compound	symmetry	method	remark	bandgap (r2SCAN, SOC not included) [eV]
Ba5Au2O8	I4/mmm	ML-DFT-r2SCAN	-	1.62
Mn4H12BN	P-1	ML-DFT-r2SCAN	-	1.12
S12H12F6Er4Si	P-1	ML-DFT-r2SCAN	4f levels left out	3.29
CaInGeH	P3m1	ML-DFT-r2SCAN	-	0.61